Crystal  Symmetry  Case  Method  Surface energy [J/m²]
LiMg2Pt(111) slab  Fm-3m, No. 225  -  ML-r2SCAN  0.95
MgTi3N(011) slab  Cmcm, No. 63  -  ML-r2SCAN  1.76
Mn4Cr2Te5  I41/amd  (116) surface  ML-r2SCAN+rVV10  0.53
PbMo6S8  R-3  (01-12) surface  ML-r2SCAN  0.51
Zr3Zn3Ga  Imm2  (031) surface  ML-r2SCAN  1.73
Cu4MoW3O16(101) slab  I41/a, No. 88  -  ML-r2SCAN+U+rVV10  0.81
ScMg2Zn3(01-12) slab  P-3m1, No. 164  -  ML-r2SCAN  1.10
CaMg3Pt  P4/mmm  (102) surface  ML-r2SCAN  0.83
Th9Ga6Ir2Rh4  Immm  (013) surface  ML-r2SCAN  1.30
IrGe2  Fm-3m  (311) surface  ML-r2SCAN  1.08
Nb2FePt2(211) slab  P4/mbm, No. 127  -  ML-r2SCAN  2.09
Li4Hf7Ti7Te7Cl2O43(100) slab  P21/c, No. 14  -  ML-r2SCAN  0.28
Ba4Au2BiSb(112) slab  P4/mmm, No. 123  -  ML-r2SCAN+rVV10  0.58
Zr6PdSb2(20-21) slab  P-62m, No. 189  -  ML-r2SCAN  1.63
Tb2Re2N3(001) slab  C2/m, No. 12  -  ML-r2SCAN  1.79
Sr3SnSeS3  Pm-3m  (100) surface  ML-r2SCAN  0.34